Machine-learning estimates, not calculations

crystalline InGaZnO4, with Ga and Zn ordered in rows, substitutional S on the O sublattice beside Be at an In site / ML-HSE06 (remark: shallow levels aren't counted) / ε(+3/+1) referenced to the valence band edge 1.22 eV
o-HfO2 (Pca21), Nb_Hf-Se_O pair / ML-predicted HSE06 (remark: shallow levels aren't counted) / thermodynamic charge transition level (+5/+3) from the valence band 0.91 eV
wurtzite BeO, Mo on the Be site paired with Ni in place of one Be atom / ML-estimated HSE06 (remark: shallow levels aren't counted) / transition level above valence band (-1/-2) 7.17 eV
4H-silicon carbide, vanadium substituting for Si paired with Co in an interstitial position / ML-predicted HSE06 hybrid DFT (remark: shallow levels aren't counted) / (+/0) thermodynamic transition level above the valence band edge 1.44 eV
Hf0.5Zr0.5O2 in hafnia's polar orthorhombic form, with Hf and Zr in alternate (001) planes, Mg on Zr's site next to Si on Zr's site / ML-HSE06 (remark: shallow levels aren't counted) / +1/0 level, VBM-referenced 0.77 eV
α-quartz SiO2 (P3221), complex of a P_Si substitution and silicon in place of one oxygen atom / ML-HSE06 (remark: shallow levels aren't counted) / transition level for +1/0 relative to the VBM 3.74 eV
rhombohedral perovskite LaAlO3, complex of a missing Al atom and a K interstitial / estimated HSE06 (remark: shallow levels aren't counted) / E(+1/0) − E_VBM 0.93 eV
monoclinic ZrO2, Ag_Zr-Cl_O complex / ML-estimated HSE06 (remark: shallow levels aren't counted) / transition level above valence band (+1/0) 0.76 eV